Estimates only: a machine-learned model predicted what each named method would give, and no value below is a calculation or measurement. Some random noise has been added.

For the Au/SiGe(001) interface with the Ti interstitial (remark: an idealized interface), the segregation energy (best interface site versus semiconductor bulk, negative values favour pile-up) at the surrogate r2SCAN level of theory is -2.2 eV.
With exchange and correlation described by surrogate r2SCAN, the minimum segregation energy (interface minus semiconductor interior, at the most favourable site) for Au at an interstitial site at the interface between VGe2 and Si(001) (remark: an idealized interface) is -2.6 eV.
Checked the surrogate r2SCAN solute segregation energy (energy with the dopant at its preferred interface site less that with it in the semiconductor) for interstitial Ta at the interface between Nb and Si(001) (remark: an idealized interface) and got about -2.14 eV.
For a system consisting of a single N interstitial in the interfacial region of TiAl2/Si(110) (remark: an idealized interface), the surrogate r2SCAN segregation energy is about -2.4 eV.
Within surrogate r2SCAN, the interfacial segregation energy for a substitutional S atom at the interface between amorphous Y0.8Sr0.2O1.4 and Si(001) (remark: an idealized interface; a learned potential made the glass) comes to -0.4 eV.
Evaluating the interfacial segregation energy for substitutional Se on the Si site at the interface of Si(001) with an overlayer of Ta2Ni (remark: an idealized interface) with surrogate r2SCAN gives about -1.5 eV.
When an extra Li atom between lattice sites at the interface of Si(001) with an overlayer of Pt3In (remark: an idealized interface) is treated with surrogate r2SCAN, the segregation energy (negative when the best interface site is more stable than a site inside the semiconductor) is -1.0 eV.
Note that the surrogate r2SCAN interfacial segregation energy (energy at the preferred interface site, taking the semiconductor interior as zero) for an interstitial Ti atom at the interface of Si(111) with an overlayer of In (remark: an idealized interface) is -0.37 eV.
If you need the dopant segregation energy (positive if the dopant prefers the semiconductor interior to every interface site) for an extra Ni atom between lattice sites at the boundary between Ge(111) and a film of TiC (remark: an idealized interface), surrogate r2SCAN gives about -1.6 eV.
Modelling P substituting for Si located at the Si(001)/Ni4B3 boundary (remark: an idealized interface) with surrogate r2SCAN, one finds that the interface segregation energy (lowest-energy interface site minus semiconductor bulk site) is -1.10 eV.
In surrogate r2SCAN, the interfacial dopant segregation energy associated with the Fe interstitial where amorphous Ba0.8La0.2O1.1 meets Si(001) (remark: an idealized interface; a learned potential made the glass) is about -0.02 eV.
Going by surrogate r2SCAN, the segregation energy per atom (most stable interface position minus a position inside the semiconductor) for Hf at an interstitial site at the Si(110) face beneath a layer of Er3Si5 (remark: an idealized interface) should be -2.5 eV.
The surrogate r2SCAN prediction for the minimum segregation energy (interface minus semiconductor interior, at the most favourable site) of Al substituting for Si at the interface that Si(001) forms with amorphous In0.8Nb0.2O1.7 (remark: an idealized interface; a learned potential made the glass) is about -1.1 eV.
Evaluating the segregation energy (best interface site versus semiconductor bulk, negative values favour pile-up) for an interstitial Co atom at the plane of contact between Er3Si5 (AlB2 type with ordered vacancies) and Ge(110) (remark: an idealized interface) with surrogate r2SCAN gives -2.0 eV.
In the surrogate r2SCAN description of a substitutional Ga atom at the Si(001) face beneath a layer of Cr (remark: an idealized interface), the segregation energy (negative when the best interface site is more stable than a site inside the semiconductor) is -1.18 eV.
The entry for Rh2Si on Si(111) with one Zn atom in place of a host Si atom at the interface (remark: an idealized interface) records the surrogate r2SCAN interface segregation energy as about -2.4 eV.
